Estimates from a network trained on simulations (not simulated directly):

La2Sc5Zn2Si3C2 (space group Cmc2_1) | ML-r2SCAN | plasma energy 1.8 eV
V18Sn3Ge2Pt (space group Cmmm) | ML-r2SCAN | plasma energy 1.9 eV
Ta2O3Br (space group Pna2_1) | ML-r²SCAN, from the Fermi surface | ⟨ħω_p⟩ 1.4 eV
YPd6Sb3 (space group P1) | ML-r2SCAN | plasma energy 2.6 eV
Pd4Pt2Zn (space group C2/m) | ML-r2SCAN | plasma energy 3.7 eV
Er4Mg5Sb2 (space group P2/m) | ML-r2SCAN | plasma energy 2.8 eV
Ta4Ga2CuGeC2 (space group P-3m1) | ML-r2SCAN | plasma energy 3.8 eV
InMgPdMn (space group R3m) | ML-r2SCAN | plasma energy 5.3 eV